According to ML-DFT (r2SCAN), WLa2SrO7 (#14) has an elastic constant (C44) of 58.7 GPa.
At the ML-r2SCAN+rVV10 level, AsSbTe (#14) shows an elastic constant (C44) of 18.4 GPa.
According to ML-DFT (r2SCAN), Ti2SiPdPt2In2 (#115) has an elastic constant (C44) of 62.4 GPa.
According to ML-DFT (r2SCAN), Pd20Co6Fe9Sc5 (#12) has an elastic constant (C44) of 67.9 GPa.
According to ML-r2SCAN+U, Ni4V16Sr6O47 (#5) has an elastic constant (C44) of 36.3 GPa.
According to ML-r2SCAN+rVV10, Al2BeGe2As4 (#7) has an elastic constant (C44) of 48.5 GPa.
According to ML-r2SCAN+rVV10, C2H12F6K2O6Sb2U2 (P-1) has an elastic constant (C44) of 13.4 GPa.
According to ML-r2SCAN+rVV10, Ni3Sb2Te2 (#217) has an elastic constant (C44) of 40.3 GPa.